Surrogate-model predictions for known or invented materials:

Y2Pt8B (space group Amm2) was studied in ML-r2SCAN meta-GGA, where its estimated Eg equals 0.00 eV.
the Ge0.15625Si0.84375–Ge heterointerface grown on Si(110) was studied in ML-HSE06 + spin-orbit coupling (remark: this method failed a lab check), where its CBM of Ge relative to Si0.84375Ge0.15625 equals 0.10 eV.
Ba2Sb2O7 (space group P-3m1) was studied in ML-HSE06 hybrid DFT, where its estimated Eg equals 2.31 eV.
Cs2LiGa3F12 (space group R-3m) (at 300 K) was studied in ML-r2SCAN meta-GGA, where its lattice thermal conductivity without isotope scattering equals 1.28 W/(m K).
Cs2RhTe3O12 (space group P21) was studied in ML-r2SCAN meta-GGA, where its ΔHf equals -1.22 eV/atom.
Ga4SbAs3 (space group Amm2) was studied in ML-r2SCAN+rVV10, where its mean κ_lat at room temperature with no phonon–isotope scattering (r2SCAN phonon BTE) equals 25.9 W/(m K).
Within ML-r2SCAN meta-GGA, amorphous Si87Mg13 oxynitride with 6% N (remark: a learned potential made the glass) is found to have a formation energy E_f of -2.77 eV/atom.
Within ML-HSE06 hybrid DFT, a-Te-As (30 at.% As, balance Te) (remark: a learned potential made the glass) is found to have an estimated electronic gap not counting tail states of 1.25 eV.